{"formula": "cubic ScTiNPd", "sg": "F-43m, No. 216", "xc": "ML-DFT (r2SCAN)", "intraband plasma frequency [eV]": 3.73}
{"formula": "RuAl(110)/1L GaS contact", "xc": "ML-r2SCAN+rVV10 with HSE06 band edges", "remark": "this method failed a lab check", "φ_Bn [eV]": 0.89}
{"formula": "monoclinic CaAl₁₂Zn₁₆Ag₇(101)", "sg": "C2/m, No. 12", "xc": "ML-DFT (r2SCAN)", "surface formation energy [J/m2]": 0.90}
{"formula": "PtSc2O4", "sg": "I4/mmm", "xc": "ML-DFT (r2SCAN)", "room-temperature resistivity [μΩ cm]": 22.8}